Neural-network predictions for real and hypothetical materials (not first-principles results)

Ca2SnRu (space group P4/mmm, No. 123)
functional: ML-r²SCAN
C12: 32 GPa

Ca3V3N7 (space group P2/c, No. 13)
functional: ML-r²SCAN
C12: 76 GPa

double perovskite Cs2KBiF6
functional: ML-r²SCAN
C12: 15 GPa

LaMg2Ag (space group Cmcm, No. 63)
functional: ML-r²SCAN
C12: 32 GPa